Estimates from a network trained on simulations for materials that may not exist:

ML-HSE06, on the structure from r2SCAN+U predicts that monoclinic Gd$_2$MoO$_6$ has a high-frequency dielectric constant of 4.29.
ML-HSE predicts that C$_4$H$_8$Cl$_2$GeO$_2$ [C2/c, no. 15] has a high-frequency dielectric constant of 2.79.
ML-r²SCAN predicts that CsPt$_2$S$_3$ [R$\bar{3}$m, no. 166] has an ε$_{elec}$ from r2SCAN of 6.99.
ML-r2SCAN+U and HSE06 predicts that BiAlF$_6$ [R$\bar{3}$, no. 148] has a high-frequency dielectric constant of 2.34.
ML-r²SCAN gives Be$_6$Zn$_2$CdTe$_9$ [C2, no. 5] an ε$_{elec}$ from r2SCAN of 7.15.
ML-r²SCAN predicts that K$_3$BiNF$_{11}$ [C2/c, no. 15] has a high-frequency dielectric constant of 2.12.
ML-r²SCAN predicts that NaScO$_2$ [I4$_1$/amd, no. 141] has a high-frequency dielectric constant of 3.69.
ML-r²SCAN predicts that YAl$_7$Cu$_3$Te$_8$As$_3$ [C2, no. 5] has an ε$_{elec}$ from r2SCAN of 8.5.
ML-r²SCAN gives AgCa$_2$AlSe$_4$ [I$\bar{4}$2m, no. 121] a high-frequency dielectric constant of 5.27.
ML-r2SCAN and r2SCAN+rVV10 gives PbAs$_2$Te$_4$ [P2$_1$/m, no. 11] a high-frequency dielectric constant of 25.4.
ML-r²SCAN predicts that RaGa4O7 [P63/m] has a high-frequency dielectric constant of 3.60.
ML-HSE06, on the structure from r2SCAN+rVV10 predicts that Sr$_2$CeHfNb$_4$O$_{16}$ [P2$_1$/c, no. 14] has an electronic contribution to the relative permittivity at the HSE06 level of 4.47.
ML-HSE predicts that Na$_2$Sb$_4$O$_{11}$ [R$\bar{3}$c, no. 167] has a high-frequency dielectric constant of 3.30.
ML-HSE predicts that NbNi2Mo3O12 [P42/n] has a high-frequency dielectric constant of 4.76.
ML-HSE06, on the structure from r2SCAN gives LuGe$_3$P$_2$N$_3$O$_8$ [Pnma, no. 62] a high-frequency dielectric constant of 3.10.
ML-r²SCAN predicts that BaSrTeP$_2$Se$_8$ [C2, no. 5] has an ε$_{elec}$ from r2SCAN of 7.04.